1. tetragonal BAgF₄ (P4/mmm): ML-r2SCAN (remark: without LO-TO splitting) maximum zone-center phonon frequency (no LO-TO splitting) 1088 cm⁻¹
2. triclinic scandium zirconate (Sc₄Zr₃O₁₂) (P1̄), (102̄) slab, from the bulk band edges: ML-r2SCAN VBM depth below vacuum 6.7 eV
3. orthorhombic SiTeS (I2₁2₁2₁), temperature: 300: ML-r2SCAN+rVV10 isotopically pure average lattice thermal conductivity at 300 K (r2SCAN, BTE) 4 W/mK
4. triclinic V₁₁Se₈S₈ (P1̄), (010) slab: an ML model of the study of adsorption in HSE06 (starting from r2SCAN+rVV10's structures) ΔE_ads(CO) at the HSE06 level -0.9 eV